Estimated by a model fitted to DFT

Compound & Symmetry & System & Theory & Result \\
\hline
3C-SiC & F-43m & Se on Si's site next to interstitial F & ML-estimated HSE06 & binding energy for E$_{F}$ at the CBM (> 0 is attractive) 0.84 eV \\
zinc-blende Si$_{0.5}$Ge$_{0.5}$ & - & B$_{Si}$–F$_{Si}$ center, ordered alloy structure & ML-predicted HSE06 & binding energy for neutral defects (> 0 is attractive) 1.11 eV \\
wurtzite ZnO & P63mc & Cl on O's site next to Sr on Zn's site & ML-HSE06 & binding energy for E$_{F}$ at the VBM (> 0 is attractive) -0.06 eV \\
Si & - & C$_{i}$–Co$_{i}$ center & ML-HSE06 & binding energy for C$_{i}^{-1}$ + Co$_{i}^{+1}$ -> (C$_{i}$–Co$_{i}$)$^{0}$ (> 0 is attractive) 1.48 eV \\